Estimates, from a fitted model

# ML-estimated band gap E_g [eV]; ML-estimated Young's modulus [GPa]; ML-estimated energy of formation [eV/atom]; ML-estimated bulk modulus B [GPa]; ML-estimated thermal conductivity [W/(m K)]
TaNaSe4 = 1.41 31 -0.79 26 1.07
AgBiZrO0.02S3.98 = 1.33 52 -0.90 57 0.69
Ge0.77TePb0.23 = 0.51 42 -0.25 34 0.94
Li0.3Ag0.7F = 3.37 36 -1.67 60 1.00
Sr3Sb2S7 = 2.06 48 -1.36 36 1.05
TiTm2SrO6 = 3.68 210 -3.66 150 1.89
TaLiN2 = 1.94 240 -1.21 150 6.9
BiNaTeS = 0.48 44 -0.64 35 0.64